Surrogate-model predictions

1. CaMg2Bi2(10-11)/Te2SO7(010) interface: ML-estimated r²SCAN+rVV10 work of separation W_sep 0.38 J m⁻²
2. Sr2NBr(10-14)/CuBr(110) interface: ML-estimated r²SCAN+rVV10 work of separation W_sep 0.77 J m⁻²